Machine-learning estimates, not calculations

At the estimated r2SCAN+rVV10 level, a cubic LiCl (100)/cubic BaF2 (111) stack shows a W_sep of 0.51 J/m².
According to estimated r2SCAN+rVV10, Be (0001)/LiF (001) (rock salt structure) (remark: this method failed a lab check: a work of adhesion's change between two substrates) has a W_sep of 0.33 J/m².
According to estimated r2SCAN+rVV10, a B2 ThTe (110)/monoclinic Bi2In4S9 (100) stack (remark: this method failed a lab check: work of separation) has a W_sep of 1.32 J/m².
According to estimated r2SCAN+rVV10, a B1 CdO (100)/rhombohedral LaCuO2 (01-12) stack has a W_sep of 0.97 J/m².
According to estimated r2SCAN+rVV10, Re(0001) on YF3(111) (β-YF3 structure) (remark: this method failed a lab check: a work of adhesion's change between two substrates) has a W_sep of 0.66 J/m².
At the estimated r2SCAN+rVV10 level, a fcc Cu (100)/rhombohedral RbLaSe2 (11-20) stack (remark: this method failed a lab check: work of separation) shows a W_sep of 1.05 J/m².
According to estimated r2SCAN+rVV10, Pm-3m YMg(100) on P63/mmc Tc(0001) has a W_sep of 3.25 J/m².
At the estimated r2SCAN+rVV10 level, a tetragonal HfSiS (001)/matlockite-type CaHBr (001) stack (remark: this method failed a lab check: work of separation) shows a W_sep of 0.24 J/m².